amorphous SiO2/HfO2 gate stack with 10.9×10¹⁴ cations/cm² in its TmO_x dipole layer by ML-DFT-r2SCAN (remark: a learned potential made the glass; this method failed a lab check; the HfO2 is largely crystalline) => change in threshold voltage -0.244 V